Y$_{12}$MgCu$_2$Rh$_3$ (space group #160) / ML-r²SCAN / imaginary part of the relative permittivity at 633 nm: 17.6
La$_{31}$Ti$_{19}$Ir$_3$Au$_3$ (space group #164) / ML-r²SCAN / imaginary part of the relative permittivity at 633 nm: 23.6
CaLaNi (space group #63) / ML-r²SCAN / imaginary part of the relative permittivity at 633 nm: 13.9
Rh12Ir3Au (space group P4/mmm) / ML-r²SCAN / imaginary part of the relative permittivity at 633 nm: 33.4
Nb$_3$Sc$_2$Pt (space group #123) / ML-r²SCAN / imaginary part of the relative permittivity at 633 nm: 23.0
Ti$_2$Al$_3$ (space group #139) / ML-r²SCAN / imaginary part of the relative permittivity at 633 nm: 20.6
LaPt2InSi (space group P4/nmm) / ML-r²SCAN / imaginary part of the relative permittivity at 633 nm: 12.6
Ca3Sn3MgSe8 (space group R-3m) / ML-r²SCAN+rVV10 / imaginary part of the relative permittivity at 633 nm: 1.5